Q: What does ML-r²SCAN give for tetragonal In₃CaY₄ (P4/mmm)?
A: The elastic tensor component C13 is 44 GPa.

Task: estimate the ML-r²SCAN result for cubic PtMnAs (F4̄3m).
Answer: spectral reflectance R(λ) at 650 nm 33.8 %

Q: What does ML-r²SCAN give for Sr2LaAu6 (P6/mmm)?
A: The ε″ (interband, 1.25 eV) is 12.4.

Q: What does ML-r²SCAN give for trigonal Cr₈MoTa₃ (P3m1)?
A: The cohesive energy Ec including the spin-orbit interaction is 4.57 eV atom⁻¹.

Task: estimate the ML-r²SCAN result for monoclinic PtRh₆Ru₂ (C2/m).
Answer: imaginary part of the dielectric function at 633 nm 36.6

Q: What does ML-r²SCAN give for Li3LuO3 (R-3)?
A: The electron polaron binding energy Ep is 175 meV.

Q: What does ML-r²SCAN give for P3AuN (Cmcm)?
A: The D(EF) with spin-orbit interaction is 0.250 per eV per atom.

Task: estimate the ML-r²SCAN result for tetragonal RuTcLaSi₂ (P4/nmm).
Answer: Debye temp. 359 K

Q: What does ML-r²SCAN give for monoclinic Ca₃Li₂RbF₉ (P2₁/c)?
A: The band gap pressure coefficient is 98 meV/GPa.

Task: estimate the ML-r2SCAN shifted to the HSE06 gap result for monoclinic Re₃Rb₂S₆ (C2/c).
Answer: estimated optical absorption onset relative to Eg 0.175 eV

Q: What does ML-r2SCAN+U shifted to the HSE06 gap give for monoclinic NiIn₂Nb₄SrO₁₅ (C2/m)?
A: The refractive index at a wavelength of 589 nm is 2.22.

Q: What does ML-r²SCAN give for Np2Se5 (Pm)?
A: The saturation magnetisation μ_0M_s is 0.432 T.

Task: estimate the ML-r²SCAN result for orthorhombic Sn₂Fe₅Ca (Immm).
Answer: ε″ (interband, 0.75 eV) 43.7

Q: What does ML-r²SCAN give for tetragonal Ir₂NiMn (P4/mmm)?
A: The minimum unscreened plasma energy over polarizations is 5.50 eV.

Task: estimate the ML-r²SCAN result for tetragonal AlPdNi (P4/nmm).
Answer: spectral reflectance R(λ) at 633 nm 53.9 %

Task: estimate the ML-r²SCAN result for hexagonal Ta₂Mg₄O₉ (P6₃/m).
Answer: hole DOS mass mdh 9.3 m0

Q: What does ML-r2SCAN+rVV10 with HSE06 band edges give for CaTe (100) covered by RbH (100)?
A: The ΔEc (RbH relative to CaTe) is 0.26 eV.

Q: What does ML-r²SCAN give for triclinic Ru₂Ni₃U₉Sc (P1)?
A: The minimum unscreened plasma energy over polarizations is 1.37 eV.

Q: What does ML-r2SCAN+U+rVV10 give for rhombohedral AlBe₄CuO₆ (R3̄m)?
A: The estimated direct band gap is 3.71 eV.

Q: What does ML-r²SCAN give for orthorhombic Ga₄PtSr (Cmcm)?
A: The ε″ (interband, 0.75 eV) is 62.

Q: What does ML-r²SCAN give for trigonal AlMo₆Ti₂ (P3̄m1)?
A: The cell volume per atom is 15.7 Å³/atom.

Q: What does ML-r²SCAN give for hexagonal Ga₃Zn₂Ta₁₂Mg (P6₃/mmc) (remark: probably metallic, and in good metals electrons carry most of the heat)?
A: The lower limit of lattice thermal conductivity is 0.787 W/m-K.

Q: What does ML-r²SCAN give for triclinic Ni₂Zn₃Al₆Cl₄O₂₈ (P1̄) (temp. 300 K)?
A: The lattice thermal diffusivity is 1.66 mm²/s.

Q: What does ML-r2SCAN + spin-orbit coupling give for orthorhombic TeS (P2₁2₁2₁)?
A: The r2SCAN gap with SOC is 1.00 eV.